# Predictions of a model fitted to DFT for materials that may not exist

We ran ML-r2SCAN+rVV10 on the Tl(0001)–single-layer SnSe interface and found that its unrelaxed work of separation is 0.54 J/m².
We ran ML-r2SCAN with HSE06 band edges on a Gd substitutional on Zr (Gd_Zr) in Zr3GeO8 (space group No. 121) (remark: further charges may be stable; 4f levels left out) and found that its transition level above valence band (0/-1) is 0.75 eV.
We ran ML-r2SCAN with hybrid band edges on a-Mg0.8Ti0.2O1.2 deposited on 4H-SiC (remark: a learned potential made the glass; this method failed a lab check) and found that its electron barrier is 0.16 eV.
When Fm-3m RbH(110) on P21/m HfSe3(001) is calculated with ML-r2SCAN+rVV10 with HSE06 band edges, the valence offset (film less substrate) is 0.20 eV.
When amorphous As85Mg9Ti6 oxide is calculated with ML-HSE06 (remark: a learned potential made the glass), the estimated gap with tail states is 4.33 eV.
When AgScS2 (space group No. 5) is calculated with ML-r²SCAN, the mean electron effective mass is 0.86 electron masses.
When O migration by the vacancy mechanism in KLiCe2O5 (space group I4/mcm) (charge: -2, path: the easiest) is calculated with ML-r2SCAN on a learned potential's paths, the migration barrier is 0.49 eV.
We ran ML-r2SCAN+rVV10 on Rb2Sn2Te3 (space group No. 15) and found that its hole mass is 0.75 m_e.